At the ML-DFT (r2SCAN) level, Rh2Ta9S6 [P-62m] shows a resistivity times mean free path along worst axis of 91 ×10⁻¹⁶ Ω m².
At the ML-DFT (r2SCAN) level, Ta$_{2}$IrCa [P4/mmm] shows a resistivity times mean free path along worst axis of 32 ×10⁻¹⁶ Ω m².
At the ML-DFT (r2SCAN) level, Mg$_{4}$Ag$_{5}$ [C2/m] shows a resistivity times mean free path along worst axis of 12 ×10⁻¹⁶ Ω m².
At the ML-DFT (r2SCAN) level, V6CrNi [Amm2] shows a resistivity times mean free path along worst axis of 14 ×10⁻¹⁶ Ω m².
According to ML-DFT (r2SCAN), Pd$_{3}$Mn$_{2}$Ge [Cmmm] has a resistivity times mean free path along worst axis of 26 ×10⁻¹⁶ Ω m².
According to ML-DFT (r2SCAN), Y2Au4Zn3 [Fmmm] has a resistivity times mean free path along worst axis of 17 ×10⁻¹⁶ Ω m².
At the ML-r²SCAN+rVV10 level, Ca2Mg [R-3m] shows a resistivity times mean free path along worst axis of 17 ×10⁻¹⁶ Ω m².
According to ML-DFT (r2SCAN), MnNi$_{8}$ [I4/mmm] has a resistivity times mean free path along worst axis of 9 ×10⁻¹⁶ Ω m².
At the ML-DFT (r2SCAN) level, Ca2Pd3P [Fmmm] shows a resistivity times mean free path along worst axis of 69 ×10⁻¹⁶ Ω m².
According to ML-DFT (r2SCAN), NiPd$_{8}$In$_{4}$ [I4/mmm] has a resistivity times mean free path along worst axis of 18 ×10⁻¹⁶ Ω m².
At the ML-DFT (r2SCAN) level, La$_{2}$RhAl$_{4}$Ge$_{2}$ [I4/mmm] shows a resistivity times mean free path along worst axis of 73 ×10⁻¹⁶ Ω m².
At the ML-DFT (r2SCAN) level, Sc8RhPt2 [C2/m] shows a resistivity times mean free path along worst axis of 41 ×10⁻¹⁶ Ω m².
At the ML-DFT (r2SCAN) level, La$_{6}$Hf$_{2}$Sc$_{10}$Ti$_{3}$Al$_{21}$ [P4mm] shows a resistivity times mean free path along worst axis of 78 ×10⁻¹⁶ Ω m².
At the ML-DFT (r2SCAN) level, silver bismuth selenide [I4$_{1}$/amd] shows a resistivity times mean free path along worst axis of 475 ×10⁻¹⁶ Ω m².
At the ML-DFT (r2SCAN) level, NbNi$_{2}$Zn [P4/mmm] shows a resistivity times mean free path along worst axis of 11 ×10⁻¹⁶ Ω m².
At the ML-DFT (r2SCAN) level, Be$_{8}$Ir$_{2}$Sb [C2/m] shows a resistivity times mean free path along worst axis of 28 ×10⁻¹⁶ Ω m².